Values estimated by a neural network.

triclinic Sr15Pd8SnW8O48 [P1] by ML-r2SCAN+U → ρ_calc 7.1 g/cc
hexagonal LaH3 [P63/mmc] by ML-r2SCAN meta-GGA → ρ_calc 5.2 g/cc